Estimates, from a fitted model

ML-estimated electrical resistivity [μΩ cm]:
Dy2CdGe2: 63
CaAl: 26
I2Pt3: 55
Te3RhPb: 150
ZrIn0.05Pt0.95Al: 140
Pt(FeB)2: 100
La16RhAl12: 180
La0.08Sc0.92As: 90
V0.04Ce0.96Pd2Si2: 50
RbAl0.99Ga0.01Ge: 240
Co5Si: 34
LaZn2In: 45
CoPb: 80
Ce3Ga0.75In0.25O0.87: 90
EuAuSi: 130
Nb9NiAu6: 79
Zr0.02Ta1.98AlC: 26
DyFe6Si6: 120
Sn9Te2Mo3S4: 150
Nb0.15Ti0.85 (P63/mmc): 70
YNiPO (P4/nmm): 200
YAu2 (Cmcm): 15
PtC6: 49
LaZrMnNbO4: 170